Estimates for ideal, clean interfaces

[estimated r2SCAN+rVV10] AlP(110) (F-43m)/Sb2S3(101) (Pnma) stack: work of separation = 0.94 J/m²
[estimated r2SCAN+rVV10] I4/mcm Zr2Ni(110) on Pm-3m TaIr3(100): work of separation = 5.69 J/m²